Machine-learning estimates, not calculations

Q: What does estimated r2SCAN+rVV10 give for the P-62m Pd2Ge(11-21)/Cmc21 Mg2PN3(100) interface (remark: this method failed a lab check: work of separation)?
A: The work of separation is 1.4 J/m².

Task: estimate the estimated r2SCAN+rVV10 result for the I41/amd LuPO4(100)/R-3m TlErS2(0001) interface.
Answer: work of separation 0.2 J/m²

Task: estimate the estimated r2SCAN+rVV10 result for the Fd-3m YNi2(111)/P42/mnm CoGa3(001) interface.
Answer: work of separation 3.5 J/m²

Task: estimate the estimated r2SCAN+rVV10 result for the Fm-3m TbTe(100)/Fd-3m C(111) interface (remark: this method failed a lab check: work of separation).
Answer: work of separation 3 J/m²

Task: estimate the estimated r2SCAN+rVV10 result for the Fm-3m Yb(110)/Pm-3m FeRh(110) interface.
Answer: work of separation 2.1 J/m²

Task: estimate the estimated r2SCAN+rVV10 result for the Im-3m Mo(110)/Fm-3m Ir(111) interface.
Answer: work of separation 6.1 J/m²

Q: What does estimated r2SCAN+rVV10 give for the P6/mmm TaB2(10-12)/Fm-3m Rh(100) interface?
A: The work of separation is 5.2 J/m².

Q: What does estimated r2SCAN+rVV10 give for the P42/mnm IrO2(110)/Fm-3m SnF3(100) interface (remark: this method failed a lab check: work of separation)?
A: The work of separation is 1.1 J/m².

Task: estimate the estimated r2SCAN+rVV10 result for the P63/mmc Mg(10-11)/P63/mmc Ti2GaC(0001) interface.
Answer: work of separation 2.7 J/m²

Q: What does estimated r2SCAN+rVV10 give for OsO2(101) covered by Sc(0001) (remark: this method has passed no lab check, and failed one on pairs that react)?
A: The work of separation is 5.8 J/m².

Task: estimate the estimated r2SCAN+rVV10 result for the Cmmm Nb5B6(010)/Fm-3m LiH(100) interface (remark: this method failed a lab check: work of separation).
Answer: work of separation 1.5 J/m²

Task: estimate the estimated r2SCAN+rVV10 result for the P63/mmc Na3As(0001)/Pnma SrCaSi(100) interface.
Answer: work of separation 1 J/m²

Task: estimate the estimated r2SCAN+rVV10 result for the Fm-3m CaO(100)/Pnma ScAlO3(100) interface.
Answer: work of separation 0.9 J/m²

Task: estimate the estimated r2SCAN+rVV10 result for P63/mmc Ru(10-11) on 4H SiC(11-20) (remark: this method failed a lab check: work of separation).
Answer: work of separation 4.4 J/m²

Task: estimate the estimated r2SCAN+rVV10 result for the Pnma SrHfO3(010)/Pnma LaAsTe(001) interface.
Answer: work of separation 1.4 J/m²

Task: estimate the estimated r2SCAN+rVV10 result for the Cmcm YGe3(010)/R-3m Sb(01-15) interface.
Answer: work of separation 1.6 J/m²